Estimates, from a fitted model

ML-estimated forbidden gap [electron volts]
Sr₂Ti₄O₉F₂: 3.11
Co₁.₀₂O₁.₉₆Y₀.₀₄: 0.77
CeYO3: 3.00
Cs₂Ce₃CuO₈: 2.31
Ca₁.₉₅Ba₀.₀₅CuGe₂O₇: 3.19
PbO₁.₄S₀.₆ (space group #136): 2.53
CoTl₇Ge₃NO₆: 1.43
GaN₀.₉₉P₀.₀₁: 3.27
InAu₂S₄Cl: 1.62
Rb3LiCr2O8: 2.85
Sr₂SeO (space group #186): 3.55
GdSe₆Y₃: 1.43
Li₃Ga₃Ge₅S₁₆: 3.32
GdP₂BiO₈: 5.05
Ge₀.₁TeTl₀.₉: 0.44
K2.25Li0.75CoC6N6 (space group Pbcn): 4.80